rhombohedral gallium(III) fluoride by ML-r²SCAN → electronic permittivity by r2SCAN 2.21
rhombohedral HfTi2N4 (space group R-3m, No. 166) by ML-r²SCAN → electronic permittivity by r2SCAN 12.9
trigonal CuCd4O5 (space group P3m1, No. 156) by ML-r²SCAN → electronic permittivity by r2SCAN 7.14
monoclinic C10H24BrN2LiO5 (space group C2, No. 5) by ML-r2SCAN and r2SCAN+rVV10 → electronic permittivity 2.45